According to ML-r2SCAN with HSE06 band edges, a Re3B/InAlAs2(001) Schottky junction (remark: this method failed a lab check) has an n-type Schottky barrier of 0.61 eV.